Surrogate-model predictions for known or invented materials (not first-principles results).

1. YGa2 on Si(110), with segregated Ga: ML-r²SCAN specific interfacial energy 0.68 J/m²
2. interface between ScCu2Ga and BeTe(001): ML-r²SCAN specific interfacial energy -0.03 J/m²
3. interface between ScCu and InAlP2(001): ML-r²SCAN specific interfacial energy -1.17 J/m²
4. interface between TaN and β-Ga2O3(100): ML-r²SCAN specific interfacial energy -2.53 J/m²